Ho$_2$Ni$_3$Ir$_7$ [C2/m, #12] by ML-r2SCAN meta-GGA -> plasma frequency along the direction where it is highest 3.64 eV
SrAu$_3$Si$_2$ [Cmcm, #63] by ML-r2SCAN meta-GGA -> plasma frequency along the direction where it is highest 4.25 eV